Properties predicted by machine learning for possibly hypothetical materials.

Compound & Theory & Remark & Barrier height Φ$_{Bn}$ [eV] \\
\hline
trigonal Sc$_2$C(01-11)/InSe(0001) (P-6m2) stack & ML-r²SCAN+rVV10 with HSE06 band edges & this method failed a lab check & 0.6 \\
cubic YNi$_2$(110)/hexagonal AlN(10-10) stack, lattice match 4 & ML-r²SCAN+rVV10 with HSE06 band edges & this method failed a lab check & 2.6 \\
cubic Au(111)/hexagonal SrTa$_4$O$_{11}$(11-20) stack & ML-r²SCAN+rVV10 with HSE06 band edges & this method failed a lab check & 2.1 \\
cubic Pd(110)/cubic GaAs(100) stack & ML-r²SCAN+rVV10 with HSE06 band edges & this method failed a lab check & 1.0 \\